Values estimated by a neural network for real and hypothetical materials:

Formula & Space group & Functional & Product of bulk resistivity and mean free path (ρ$_{0λ}$) along the optimal axis [×10⁻¹⁶ Ω m²] \\
\hline
tetragonal Co$_3$Zr$_2$Zn & No. 123 & ML-DFT (r2SCAN) & 14.7 \\
Sb2YF6 & P21/c & ML-DFT (r2SCAN) & 31.1 \\
rhombohedral Y$_4$SnGeAl$_2$ & No. 166 & ML-DFT (r2SCAN) & 24.8 \\
monoclinic ZnAuAg$_6$ & No. 12 & ML-DFT (r2SCAN) & 9.3 \\
Ba2Pd3InSn4 & P-4m2 & ML-DFT (r2SCAN) & 14.1 \\
orthorhombic RhIr$_4$Mo$_2$Sn$_{18}$Ca$_3$ & No. 21 & ML-DFT (r2SCAN) & 33.8 \\
tetragonal PdVSn$_6$ & No. 139 & ML-DFT (r2SCAN) & 18.6 \\
tetragonal PdRhSrSi$_2$ & No. 119 & ML-DFT (r2SCAN) & 11.2 \\
hexagonal SnHf$_4$C$_2$S & No. 187 & ML-DFT (r2SCAN) & 14.7 \\
LaScVAg2 & P2/m & ML-DFT (r2SCAN) & 18.3 \\
hexagonal Co$_3$PtHf$_3$Si$_2$ & No. 189 & ML-DFT (r2SCAN) & 13.8 \\
orthorhombic Zn$_5$Pd$_5$Sr$_2$ & No. 47 & ML-DFT (r2SCAN) & 10.0 \\
rhombohedral BaGa$_4$Ge$_3$Au$_4$ & No. 166 & ML-DFT (r2SCAN) & 16.1 \\
Nb3Zn8Sn & P3m1 & ML-DFT (r2SCAN) & 24.9 \\
trigonal Be$_2$YbTe$_2$ & No. 164 & ML-r²SCAN+rVV10 & 154 \\
tetragonal Pd$_9$Ti$_2$Ca & No. 123 & ML-DFT (r2SCAN) & 19.0 \\
monoclinic AgGa$_5$Zn$_8$Y$_6$ & No. 6 & ML-DFT (r2SCAN) & 21.8 \\
rhombohedral PtRh$_2$NiLa$_4$ & No. 166 & ML-DFT (r2SCAN) & 14.9 \\
monoclinic Pt$_2$Sn$_2$MgY$_2$Sr & No. 10 & ML-DFT (r2SCAN) & 23.2 \\
NaLaPb2 & P4/mmm & ML-DFT (r2SCAN) & 13.6 \\
tetragonal Bi$_4$Ni$_8$Sc$_{11}$P$_6$ & No. 129 & ML-DFT (r2SCAN) & 19.0 \\
monoclinic VHf$_2$ScC$_4$ & No. 10 & ML-DFT (r2SCAN) & 22.0 \\
Ca4CuGe3 & Pmm2 & ML-DFT (r2SCAN) & 17.0 \\
Ta2AlC & P-3m1 & ML-DFT (r2SCAN) & 9.9 \\
orthorhombic Ni$_3$In$_2$ZrCa$_2$O & No. 62 & ML-DFT (r2SCAN) & 14.7 \\
monoclinic Zn$_3$AgMg & No. 11 & ML-DFT (r2SCAN) & 11.2 \\
rhombohedral InPt$_3$Ba$_2$ & No. 166 & ML-DFT (r2SCAN) & 14.7 \\
tetragonal Mn$_{12}$Hf & No. 139 & ML-DFT (r2SCAN) & 24.3 \\
tetragonal Pd$_{12}$GeBi$_3$ & No. 123 & ML-DFT (r2SCAN) & 13.1 \\
tetragonal Al$_2$AgCa$_5$ & No. 140 & ML-DFT (r2SCAN) & 23.9 \\
orthorhombic Ce$_4$P$_2$Cl$_5$ & No. 71 & ML-r²SCAN+rVV10 & 38.3 \\
Mg4RuIrAu2 & P-6m2 & ML-DFT (r2SCAN) & 12.5 \\